Surrogate-model predictions

Formula, System, Method, Binding energy (positive if they attract) (between neutral defects) [eV]
monoclinic HfO2, nearest-neighbour configuration of S substituting for O and one Ni atom in an interstitial position, ML-HSE06, 0.65